Estimates for ideal, clean interfaces

With ML-predicted r2SCAN+rVV10, we obtain for a film of cubic InTe(100) on orthorhombic Ba5Sb4(201) (remark: this method failed a lab check: work of separation) a work of separation of 0.9 J/m². Calculations on P6/mmm NbB2(11-20) on Im-3m Fe(110) with ML-predicted r2SCAN+rVV10 yield a work of separation of 4.4 J/m². With ML-predicted r2SCAN+rVV10, we obtain for Pbcn W2C(010) on I41/amd CaCrO4(110) (remark: this method failed a lab check: work of separation) a work of separation of 2.4 J/m². Calculations on P-3m1 SnSe2(0001) on P-1 HfZrO4(101) [baddeleyite (-101)] with ML-predicted r2SCAN+rVV10 yield a work of separation of 0.4 J/m².